# Surrogate-model predictions for real and hypothetical materials

With ML-r²SCAN with hybrid band edges, we obtain for an a-Al0.9Be0.1O1.45/Ge stack (remark: a learned potential made the glass; this method failed a lab check) a conduction band step from Ge to Al0.9Be0.1O1.45 of 2.89 eV. With ML-r²SCAN with hybrid band edges, we obtain for amorphous La0.7Sn0.3O1.65 on SiGe3 (remark: a learned potential made the glass; this method failed a lab check) a conduction band step from SiGe3 to La0.7Sn0.3O1.65 of 1.57 eV. Calculations on amorphous Hf0.7Ga0.3O1.85 on SiGe3 with ML-r²SCAN with hybrid band edges (remark: a learned potential made the glass; this method failed a lab check) yield a conduction band step from SiGe3 to Hf0.7Ga0.3O1.85 of 1.96 eV. Calculations on an a-Ga0.6Ti0.4O1.46N0.16/InAs stack with ML-r²SCAN with hybrid band edges (remark: a learned potential made the glass; this method failed a lab check) yield a conduction band step from InAs to Ga0.6Ti0.4O1.46N0.16 of 2.24 eV. Calculations on an a-Ga0.7Zr0.3O1.65/4H-SiC stack with ML-r²SCAN with hybrid band edges (remark: a learned potential made the glass; this method failed a lab check) yield a conduction band step from 4H-SiC to Ga0.7Zr0.3O1.65 of -0.29 eV. Calculations on an a-Ga0.9Y0.1O0.91N0.39/GaSb stack with ML-r²SCAN with hybrid band edges (remark: a learned potential made the glass; this method failed a lab check) yield a conduction band step from GaSb to Ga0.9Y0.1O0.91N0.39 of 0.22 eV. Calculations on an a-Al0.7Ti0.3O0.37N0.86/4H-SiC stack with ML-r²SCAN with hybrid band edges (remark: a learned potential made the glass; this method failed a lab check) yield a conduction band step from 4H-SiC to Al0.7Ti0.3O0.37N0.86 of -0.26 eV. With ML-r²SCAN with hybrid band edges, we obtain for an a-Al0.5Ga0.5O0.91N0.39/4H-SiC stack (remark: a learned potential made the glass; this method failed a lab check) a conduction band step from 4H-SiC to Al0.5Ga0.5O0.91N0.39 of -0.44 eV.